Estimated by a model fitted to DFT

1. Pm-3m Pd3Sn(111) on P4/mmm TiAl(101): ML-r2SCAN+rVV10 ideal work of separation 3.86 J/m2
2. monoclinic ScNbO4(010) with a trigonal MgBe2N2(0001) overlayer: ML-r2SCAN+rVV10 ideal work of separation 0.89 J/m2
3. orthorhombic RbO(001) with a cubic RbF(100) overlayer: ML-r2SCAN+rVV10 ideal work of separation 0.24 J/m2
4. P21/m TaSe3(10-1) on Fm-3m CdF2(111): ML-r2SCAN+rVV10 (remark: this method failed a lab check: work of separation) ideal work of separation 0.26 J/m2
5. C2/m Ni3Sn4(001) on Pm-3m HoTl(110): ML-r2SCAN+rVV10 ideal work of separation 2.17 J/m2
6. interface between RuAl(110) and Ti-terminated tetragonal perovskite-structured PbTiO3(100): ML-r2SCAN+rVV10 (remark: this method failed a lab check: a work of adhesion's change between two substrates) ideal work of separation 1.88 J/m2
7. Fd-3m LuRh2(110) on I4/m Hf5Te4(100): ML-r2SCAN+rVV10 ideal work of separation 2.04 J/m2
8. C2/m TaSb2(20-1) on P4/mbm KAlF4(001): ML-r2SCAN+rVV10 (remark: this method failed a lab check: work of separation) ideal work of separation 0.18 J/m2
9. trigonal CaMg2N2(0001) with a hexagonal Zn(10-10) overlayer: ML-r2SCAN+rVV10 (remark: this method failed a lab check: work of separation) ideal work of separation 1.01 J/m2
10. orthorhombic ZrPtGe(001) with a tetragonal PaAs2(001) overlayer: ML-r2SCAN+rVV10 ideal work of separation 2.13 J/m2
11. interface between Cr(110) and Mo-terminated A15-structured Mo3Si(110): ML-r2SCAN+rVV10 (remark: this method has passed no lab check, and failed one on pairs that react) ideal work of separation 4.49 J/m2
12. rhombohedral GeSb2Te4(0001) with a cubic PrPt2(111) overlayer: ML-r2SCAN+rVV10 (remark: this method failed a lab check: work of separation) ideal work of separation 1.86 J/m2
13. Al(111) on N-ended Ta2N(11−21) (ε-Fe2N structure): ML-r2SCAN+rVV10 (remark: this method has passed no lab check, and failed one on pairs that react) ideal work of separation 1.9 J/m2
14. cubic Mo3Al2C(110) with a hexagonal RhTe(10-10) overlayer: ML-r2SCAN+rVV10 ideal work of separation 2.52 J/m2
15. Fd-3m SrPd2(100) on Pm-3m ErMg(110): ML-r2SCAN+rVV10 ideal work of separation 2.67 J/m2
16. rhombohedral Sb2TeSe2(0001) with an orthorhombic Mo2C(010) overlayer: ML-r2SCAN+rVV10 (remark: this method failed a lab check: work of separation) ideal work of separation 1.68 J/m2
17. cubic IrSb3(110) with a cubic PbTe(100) overlayer: ML-r2SCAN+rVV10 ideal work of separation 0.88 J/m2
18. cubic Sr3BiN(100) with a cubic ErMg(100) overlayer: ML-r2SCAN+rVV10 (remark: this method failed a lab check: work of separation) ideal work of separation 1.33 J/m2
19. Pm-3m Pd3Sn(111) on Fm-3m YH2(111): ML-r2SCAN+rVV10 ideal work of separation 2.18 J/m2
20. tetragonal BiOI(001) with a cubic Cs(100) overlayer: ML-r2SCAN+rVV10 (remark: this method failed a lab check: work of separation) ideal work of separation 0.68 J/m2
21. P63/mcm Y5Si3(10-10) on F-43m InAs(110): ML-r2SCAN+rVV10 (remark: this method failed a lab check: work of separation) ideal work of separation 1.94 J/m2
22. F-43m LiZnP(110) on Pnnm PtO2(100): ML-r2SCAN+rVV10 ideal work of separation 2.34 J/m2
23. Cu(111) on CaF2(111) (fluorite structure): ML-r2SCAN+rVV10 (remark: this method failed a lab check: a work of adhesion's change between two substrates) ideal work of separation 0.45 J/m2
24. tetragonal NbPd3(001) with a tetragonal MoSi2(110) overlayer: ML-r2SCAN+rVV10 ideal work of separation 4.48 J/m2